Surrogate-model predictions

quartz (SiO2) [No. 154], C–Lu complex (CO–LuSi); ML-estimated HSE06 hybrid DFT; E_bind ((C_O–Lu_Si)^0 formed from C_O^0 + Lu_Si^0, positive = bound) 2.65 eV
cubic BAs [F-43m], Ag on B's site next to W on B's site; ML-HSE06 hybrid DFT; E_bind ((Ag_B–W_B)^- formed from Ag_B^2- + W_B^+, positive = bound) 1 eV
α-quartz GeO2 [P3121], B on Ge's site next to N on O's site; ML-predicted HSE06 hybrid DFT; E_bind ((B_Ge–N_O)^4+ formed from B_Ge^+ + N_O^2+ + h⁺, positive = bound) 2.93 eV
BN [No. 216], Cd–F complex (Cd_B–F_i); ML-estimated HSE06 hybrid DFT; E_bind (n-type limit, EF = Ec, positive = bound) -0.07 eV
4H-SiC [No. 186], As–Mg complex (AsSi–MgSi); ML-estimated HSE06 hybrid DFT; E_bind (neutral pair from neutral constituents, positive = bound) 3 eV
CuAu-I ordered In0.5Ga0.5As, Al–I complex (AlGa–IAs), an ordered alloy; surrogate HSE06 hybrid DFT; E_bind ((Al_Ga–I_As)^2+ formed from Al_Ga^0 + I_As^2+, positive = bound) -0.04 eV
zinc-blende Si0.5Ge0.5 [No. 216], Be–Fe complex (Be_i–Fe_i), an ordered alloy; estimated HSE06 hybrid DFT; E_bind ((Be_i–Fe_i)^0 formed from Be_i^0 + Fe_i^0, positive = bound) 0.45 eV
HfO2 [No. 29], Lu–O complex (Lu_Hf–O_i); ML-estimated HSE06 hybrid DFT; E_bind (EF = Ev + Eg/2, positive = bound) 0.07 eV
HfZrO4 [Pc], interstitial Co next to interstitial Na, an ordered alloy; estimated HSE06 hybrid DFT; E_bind ((Co_i–Na_i)^5+ formed from Co_i^4+ + Na_i^+, positive = bound) -0.46 eV
ZnGaInO4 [No. 10], Hf–Ta complex (HfIn–TaIn), an ordered alloy; ML-HSE06 hybrid DFT; E_bind (p-type limit, EF = Ev, positive = bound) -0.31 eV
diamond (C), Fe–S complex (FeC–SC); surrogate HSE06 hybrid DFT; E_bind ((Fe_C–S_C)^2+ formed from Fe_C^0 + S_C^2+, positive = bound) 0.89 eV
zinc-blende GaSb [No. 216], F–Sr complex (FSb–SrGa); estimated HSE06 hybrid DFT; E_bind ((F_Sb–Sr_Ga)^- formed from F_Sb^0 + Sr_Ga^-, positive = bound) 1.49 eV
diamond-cubic Ge [No. 227], Ti–Na complex (Ti_Ge–Na_i); ML-HSE06 hybrid DFT; E_bind (n-type limit, EF = Ec, positive = bound) 0.13 eV
CaF2 [No. 225], Mg–Cr complex (Mg_Ca–Cr_i); ML-estimated HSE06 hybrid DFT; E_bind (neutral pair from neutral constituents, positive = bound) 0.49 eV
zinc-blende ZnSe [No. 216], Cl–Cr complex (Cl_i–Cr_i); estimated HSE06 hybrid DFT; E_bind (EF = Ev + Eg/2, positive = bound) 0.79 eV
beta-Si3N4, B–S complex (BSi–SN); ML-predicted HSE06 hybrid DFT; E_bind ((B_Si–S_N)^2- formed from B_Si^- + S_N^-, positive = bound) 0.28 eV